crystal & symmetry & case & functional & median lifetime of the phonons responsible for heat conduction [ps] \\
\hline
Tl2Ga2As3P & No. 2 & at 300 kelvin & ML-r²SCAN+rVV10 & 28.5 \\
LaIn(BO3)2 & No. 148 & at 300 kelvin & ML-DFT-r2SCAN & 6.4 \\
Rb2NaVO4 & No. 11 & at 300 kelvin & ML-DFT-r2SCAN & 3.28 \\
SrSnSiSe4 & No. 11 & at 300 kelvin & ML-r²SCAN+rVV10 & 4.8 \\
CuGaP2S6 & No. 146 & at 300 kelvin & ML-r²SCAN+rVV10 & 14.5 \\
RaAlH5 & Pbcm & at 300 K & ML-DFT-r2SCAN & 21.5 \\
Sr10FeAs4O20 & I4/m & at 300 K & ML-r²SCAN+U & 1.99 \\
Sr2CdBr6 & No. 14 & at 300 kelvin & ML-r²SCAN+rVV10 & 6.4 \\
Be3BiO3Cl3 & No. 62 & at 300 kelvin & ML-DFT-r2SCAN & 4.2 \\
LiMnNbO4 & No. 63 & at 300 kelvin & ML-r²SCAN+U & 6.6 \\
YCu3O2(MnO3)2Cl & No. 59 & at 300 kelvin & ML-DFT-r2SCAN & 6.3 \\
CsRb2AlIn2S9 & No. 20 & at 300 kelvin & ML-r²SCAN+rVV10 & 6.1 \\
MnScAlS4 & No. 74 & at 300 kelvin & ML-DFT-r2SCAN & 25.8 \\
Ba4SnS5 & No. 87 & at 300 kelvin & ML-r²SCAN+rVV10 & 7.0 \\
AgAlGeTe4 & I-4 & at 300 K & ML-r²SCAN+rVV10 & 36.4 \\
SrScCrO4 & I4mm & at 300 K & ML-r²SCAN+U & 5.4 \\
Zr5AgRh5S16 & No. 2 & at 300 kelvin & ML-DFT-r2SCAN & 10.7 \\
RbTl2ScF6 & No. 15 & at 300 kelvin & ML-DFT-r2SCAN & 2.45 \\
Na2RuF6 & No. 136 & at 300 kelvin & ML-DFT-r2SCAN & 4.7 \\
AgF2 & No. 61 & at 300 kelvin & ML-DFT-r2SCAN & 4.10 \\
Ca4SbNSe & Cmcm & at 300 K & ML-r²SCAN+rVV10 & 9.6 \\
ordered Hf0.5Ti0.5S3 & No. 6 & at 300 kelvin & ML-r²SCAN+rVV10 & 17.9 \\
Li2SnF6 & No. 136 & at 300 kelvin & ML-DFT-r2SCAN & 3.38 \\
NaBaF3 & Pm-3m & at 300 K & ML-DFT-r2SCAN & 1.75 \\